Approximate values: calculated results with some random noise added.

In this work, the metastable double donor level (1+/2+) below E_c for Ti on Hf's site next to interstitial O in HfO2 (Pca21) at the approximate HSE06 hybrid DFT level is 5.03 eV.
Based on approximate HSE06 hybrid DFT, the metastable transition level (4−/3−) below E_c for a nearest-neighbor Al_Hf–Ta_Hf pair in HfZrO4 (hafnium zirconate) (No. 7, modeled as an ordered alloy) (remark: some electrons of Al_Hf–Ta_Hf(-4) may be the host's own; Al_Hf–Ta_Hf(-4) may not be converged) is estimated at 0.49 eV.
Checked the approximate HSE06 hybrid DFT metastable triple donor level (2+/3+) below E_c for a nearest-neighbor Hf_Si–Si_N pair in beta-trisilicon tetranitride (No. 176) (remark: Hf_Si–Si_N(+3) may not be converged) and got about 3.85 eV.
Approximate HSE06 hybrid DFT | a nearest-neighbor La_Zr–H_i pair in monoclinic zirconium(IV) oxide (No. 14) | metastable double acceptor level (2−/1−) below E_c | 2.34 eV
For N_O in anatase (titanium(IV) oxide), the metastable transition level (3+/4+) below E_c expected from approximate HSE06 hybrid DFT is 0.99 eV.
For the metastable donor level (0/1+) below E_c for a nearest-neighbor Ga_Al–O_N pair in wurtzite aluminium nitride (No. 186), the approximate HSE06 hybrid DFT value is 1.02 eV.
When a nearest-neighbor Si_Hf–V_O pair in monoclinic hafnium(IV) oxide (No. 14) is treated with approximate HSE06 hybrid DFT, the metastable donor level (0/1+) below E_c is 1.9 eV.
At the approximate HSE06 hybrid DFT level, the metastable donor level (0/1+) below E_c for a nearest-neighbor F_O–F_O pair in quartz-type germanium(IV) oxide is 3.02 eV.
